SO2F2 [Fmm2, #42] | ML-HSE | high-frequency dielectric constant: 1.95